Estimated by a model fitted to DFT

monoclinic hafnium oxide, Co in an interstitial position adjacent to Cr in an interstitial position by ML-estimated HSE (remark: shallow levels aren't counted) => transition level above valence band (+2/+1) 3.37 eV
m-zirconia, Si on the Zr site adjacent to Li in an interstitial position by surrogate HSE (remark: shallow levels aren't counted) => transition level above valence band (+1/-1) 4.55 eV
wurtzite gallium nitride, N self-interstitial adjacent to vanadium in an interstitial position by estimated HSE (remark: shallow levels aren't counted) => transition level above valence band (+1/0) 2.58 eV
diamond cubic silicon (No. 227), substitutional Bi dopant adjacent to a substitutional Ta dopant by ML-predicted HSE (remark: shallow levels aren't counted) => transition level above valence band (+1/0) 0.79 eV
bixbyite In2O3 (Ia-3), Ca on In's site next to Mo on In's site by surrogate HSE (remark: shallow levels aren't counted) => transition level above valence band (+2/+1) 2.02 eV